Estimated by a model fitted to DFT

1. R-3c InF3(10-14) on C2/m SrBi2O4(100): ML-predicted r2SCAN+rVV10 work per unit area to separate the interface into two free surfaces 0.41 J/m2
2. P63/mmc Ru2B3(10-12) on P63/mmc NbSe2(0001): ML-predicted r2SCAN+rVV10 work per unit area to separate the interface into two free surfaces 1.52 J/m2